Machine-learning estimates, not calculations

Task: estimate the ML-HSE06 result for P on Hf's site next to interstitial Mn in monoclinic HfO2 (space group P21/c).
Answer: E_bind for (P_{Hf}-Mn_{i})^{•••} formed from P_{Hf}^{•} + Mn_{i}^{••} (energy cost of separating the pair) 0.8 eV

Q: What does surrogate HSE06 give for Ag on Si's site next to Ag on Si's site in diamond cubic Si (space group Fd-3m)?
A: The E_bind for Fermi level at the valence band maximum (energy cost of separating the pair) is 1.47 eV.